Surrogate-model predictions

surrogate HSE06 gives the Mn-K pair (Mn_{Ga}–Kᵢ) in hexagonal GaN a binding energy (positive if they attract) (between neutral defects) of 2.31 eV.
ML-predicted r²SCAN gives diffusion of Ni-site Pt via Ni vacancies in Ni (space group Fm3̄m) (fcc) a migration barrier of 1.45 eV.
ML-r²SCAN gives interstitial Ba diffusion in MgO (space group Fm3̄m) (rock-salt, +2 charge state) a migration barrier of 2.25 eV.
ML-estimated HSE06 predicts that the Cr-Cu pair (Crᵢ–Cuᵢ) in c-Si has a binding energy (positive if they attract) (between neutral defects) of 0.66 eV.
estimated HSE06 gives the Si-Ni pair (Si_{C}–Niᵢ) in 4H-SiC (space group P6₃mc) a binding energy (positive if they attract) (Fermi level at mid-gap) of 0.56 eV.
surrogate HSE06 gives the I-W pair (I_{O}–W_{Hf}) in hafnon (HfSiO₄) a binding energy (positive if they attract) (I_O(-1) + W_Hf(-4) → I_O–W_Hf(-5)) of 1.27 eV.
ML-HSE06 predicts that the Li-Se pair (Li_{W}–Se_{S}) in tungstenite (WS₂) (space group P6₃/mmc) (remark: shallow levels aren't counted) has a transition level below conduction band (-2/-3) of 0.36 eV.
surrogate HSE06 gives the Ca-N pair (Ca_{Zr}–Nᵢ) in monoclinic ZrO₂ a binding energy (positive if they attract) (between neutral defects) of 3.48 eV.
ML-predicted HSE06 predicts that the W-Cu pair (W_{Al}–Cuᵢ) in alpha-Al₂O₃ has a binding energy (positive if they attract) (W_Al(+2) + Cu_i(+2) → W_Al–Cu_i(+4)) of -1.08 eV.
ML-predicted HSE06 predicts that the In-Ta pair (In_{La}–Ta_{La}) in hexagonal La₂O₃ (space group P3̄m1) has a binding energy (positive if they attract) (In_La(-2) + Ta_La(0) → In_La–Ta_La(-2)) of 0.41 eV.
ML-predicted HSE06 predicts that Ag on Hf's site next to C on O's site in monoclinic HfO2 (space group P21/c) (remark: shallow levels aren't counted) has a transition level below conduction band (-1/-2) of 1.93 eV.
ML-estimated HSE06 gives Mg on Si's site next to Zr on Si's site in beta-Si3N4 (space group P63/m) a binding energy (positive if they attract) (Mg_Si(-2) + Zr_Si(0) → Mg_Si–Zr_Si(-2)) of 0.06 eV.
surrogate HSE06 predicts that the Na-Ti pair (Na_{Ga}–Ti_{Ga}) in β-Ga₂O₃ has a binding energy (positive if they attract) (between neutral defects) of 3.21 eV.
ML-predicted HSE06 predicts that the Be-Co pair (Be_{Al}–Coᵢ) in 2H-AlN (remark: shallow levels aren't counted) has a transition level above valence band (+2/+1) of 0.86 eV.
estimated HSE06 gives interstitial Ru diffusion in TiO₂ (space group I4₁/amd) (anatase, +3 charge state) a migration barrier of 1.45 eV.
ML-HSE06 predicts that Ba on Ge's site next to F on O's site in alpha-quartz GeO2 (space group P3121) has a binding energy (positive if they attract) (Ba_Ge(-1) + F_O(+1) → Ba_Ge–F_O(0)) of 2.64 eV.
ML-predicted HSE06 predicts that Sr on Be's site next to interstitial Li in wurtzite BeO (space group P63mc) has a binding energy (positive if they attract) (Sr_Be(0) + Li_i(-1) → Sr_Be–Li_i(-1)) of 1.51 eV.
ML-estimated HSE06 predicts that the Co-Mn pair (Coᵢ–Mnᵢ) in ZB GaAs (remark: shallow levels aren't counted) has a transition level below conduction band (+1/0) of 0.07 eV.
ML-estimated HSE06 predicts that the As-Fe pair (As_{B}–Fe_{B}) in c-BN (remark: shallow levels aren't counted) has a transition level above valence band (+2/+1) of 2.35 eV.
estimated HSE06 gives the As-Ga pair (As_{C}–Ga_{C}) in C (space group Fd3̄m) a binding energy (positive if they attract) (As_C(+1) + Ga_C(0) → As_C–Ga_C(+1)) of -0.23 eV.
ML-HSE06 predicts that F on Si's site next to interstitial Fe in zinc-blende SiGe (space group F-43m) (an ordered alloy) has a binding energy (positive if they attract) (F_Si(0) + Fe_i(0) → F_Si–Fe_i(0)) of 1.14 eV.
estimated HSE06 gives W on Cd's site next to interstitial H in zinc-blende CdTe (space group F-43m) a binding energy (positive if they attract) (W_Cd(+1) + H_i(+1) → W_Cd–H_i(+2)) of -0.02 eV.
estimated HSE06 gives Ga on W's site next to Ti on W's site in 2H-WSe2 (space group P63/mmc) (remark: shallow levels aren't counted) a transition level above valence band (-1/-2) of 0.7 eV.
ML-estimated HSE06 gives the Ge-F pair (Ge_{In}–Fᵢ) in ZB InP a binding energy (positive if they attract) (Ge_In(+1) + F_i(+1) → Ge_In–F_i(+2)) of -0.15 eV.